At the ML-r²SCAN+rVV10 level, Fe(H2AsO2)3 (space group R-3) shows a spacing between the uppermost valence band and the next one of like spin of 0.02 eV.

According to ML-DFT (r2SCAN), CuTiS2 (space group R3m) has an E(lowest non-FM order) − E(FM) of 3 meV per magnetic atom.

According to ML-DFT (r2SCAN), SmCs2Zn3 (space group P6/mmm) has an interband imaginary permittivity ε″ at 0.5 eV of 47.

According to ML-DFT (r2SCAN), Ti6Zn6Ni5Ir5Rh (space group Pmm2) has an rms Fermi velocity ⟨v_F²⟩^(1/2) of 3.4 ×10⁵ m/s.

According to ML-r²SCAN+U, MnBeCr9O17 (space group P4/mbm) has a d(log moment)/d(log volume) of 0.2.

According to ML-DFT (r2SCAN), S4At2O15 (space group P1) (at 300 K) has a phonon frequency at which cumulative κ_lat reaches 90% of the total of 182 cm-1.

According to ML-DFT (r2SCAN), SmNiSb2 (space group P4/nmm) has an rms Fermi velocity ⟨v_F²⟩^(1/2) of 4.9 ×10⁵ m/s.

According to ML-DFT (r2SCAN), CaRhRuO6 (space group P312) has a phonon contribution to the Helmholtz free energy (T = 1000 K) of -211 meV atom⁻¹.

At the ML-DFT (r2SCAN) level, Y3CoGa3Ge2 (space group P-62m) shows a degree of spin polarization of the current of 23 %.

At the ML-r²SCAN+rVV10 level, C2/m CuAl(001) on Imma BaAg2(011) shows a contact potential difference Φ(film) − Φ(substrate) of 2.2 eV.

At the ML-r²SCAN with spin–orbit coupling level, AlPNBr5 (space group P-1) shows a r2SCAN band gap with spin-orbit coupling of 3.1 eV.

At the ML-DFT (r2SCAN) level, Sr2Ni3AgSi4 (space group P-1) shows a total DOS at the Fermi energy of 0.48 per eV per atom.